Predictions of a model fitted to DFT for materials that may not exist.

ML-r²SCAN run on Sc₄Mg₃ [I4/mmm, No. 139], (001) surface plane finished: surface formation energy = 0.92 J m⁻²
ML-r²SCAN run on Hf2S5 [Cmcm], (100) surface finished: surface formation energy = 0.18 J m⁻²
ML-r²SCAN run on Ni₅B₂ [C2/c, No. 15], (311) surface plane finished: surface formation energy = 2.50 J m⁻²
ML-r²SCAN run on Zr5CuSb3 [P63/mcm], (0001) surface finished: surface formation energy = 1.50 J m⁻²
ML-r²SCAN run on Ag2ZrTeO6 [R3], (0001) surface finished: surface formation energy = 0.41 J m⁻²
ML-r²SCAN run on ordered CsCuTe₀.₅S₀.₅ [P1, No. 1], (13-1) surface plane finished: surface formation energy = 0.15 J m⁻²
ML-r²SCAN run on Ti₅Ru₃C [P6₃/mcm, No. 193], (21-30) surface plane finished: surface formation energy = 2.43 J m⁻²
ML-r²SCAN run on AlRe₉O₆ [Cmmm, No. 65], (311) surface plane finished: surface formation energy = 1.76 J m⁻²
ML-r²SCAN run on dineodymium triselenide [Pnma, No. 62], (100) surface plane finished: surface formation energy = 0.54 J m⁻²
ML-r²SCAN+rVV10 run on La₅Bi₂Sb₄P₄ [P2/m, No. 10], (110) surface plane finished: surface formation energy = 0.82 J m⁻²
ML-r²SCAN run on CH₅MnO₄P [Pnma, No. 62], (101) surface plane finished: surface formation energy = 0.36 J m⁻²
ML-r²SCAN run on K₃Sr₂PuO₆ [C2/m, No. 12], (20-1) surface plane finished: surface formation energy = 0.54 J m⁻²